Neural-network predictions (not simulated directly)

ML-HSE06 hybrid DFT run on PrLiS₂ (space group #14), Pr_Li (remark: further charges may be stable; 4f levels left out) finished: (+/0) defect level above the top of the valence band = 2.62 eV
ML-r²SCAN with HSE06 band edges run on Mn₇Ba₉O₂₀ (space group #15), V_O (remark: further charges may be stable) finished: (+/0) defect level above the top of the valence band = 1.71 eV
ML-HSE06 hybrid DFT run on Ga4TiO8 (space group C2/m), Pd on O's site (remark: further charges may be stable) finished: (+/0) defect level above the top of the valence band = 3.01 eV
ML-r²SCAN+rVV10 with HSE06 band edges run on CsZn2BiTe2S3 (space group P-1), Te on Bi's site (remark: further charges may be stable) finished: (+/0) defect level above the top of the valence band = 0.74 eV
ML-HSE06 hybrid DFT run on Er₅Rb₃K₂S₁₀ (space group #146), Tb_Er (remark: further charges may be stable; 4f levels left out) finished: (+/0) defect level above the top of the valence band = 0.06 eV
ML-r²SCAN with HSE06 band edges run on WInBaKO₆ (space group #216), Sr_K (remark: further charges may be stable) finished: (+/0) defect level above the top of the valence band = 3.98 eV
ML-r²SCAN with HSE06 band edges run on TiSrSiO₅ (space group #15), Nb_Ti (remark: further charges may be stable) finished: (+/0) defect level above the top of the valence band = 3.74 eV
ML-r²SCAN with HSE06 band edges run on CaS (space group #225), Sm_Ca (remark: further charges may be stable; 4f levels left out) finished: (+/0) defect level above the top of the valence band = 3.34 eV
ML-HSE06 hybrid DFT run on BeO (space group #186), Ga_Be (remark: further charges may be stable) finished: (+/0) defect level above the top of the valence band = 7.21 eV
ML-DD-RSH-CAM run on Bi₂GeSe₅ (space group #15), Bi_Se (remark: further charges may be stable) finished: (+/0) defect level above the top of the valence band = 0.86 eV
ML-r²SCAN with HSE06 band edges run on CuBSeS (space group Cc, #9), Tb on the Cu site (remark: further charges may be stable; 4f levels left out) finished: (+/0) defect level above the top of the valence band = 1.56 eV
ML-r²SCAN with HSE06 band edges run on AlBiAg₂S₄ (space group #31), Al_Ag (remark: further charges may be stable) finished: (+/0) defect level above the top of the valence band = 1.54 eV